Estimated by a model fitted to DFT

yttrium(0001)–osmium diboride (110) interface; ML-estimated r2SCAN+rVV10 (remark: this method has passed no lab check, and failed one on pairs that react); work of interfacial separation per unit area: 4.1 J m-2